Machine-learning estimates, not calculations

With ML-predicted r2SCAN, we obtain for diffusing Re interstitials in the +2 charge state in ZrO2 (P21/c) (monoclinic) a diffusion barrier of 3.19 eV.